Compound	Symmetry	Method	Unscreened Drude plasma energy [eV]
intermetallic YZn3	Pnma, no. 62	ML-DFT (r2SCAN)	3.78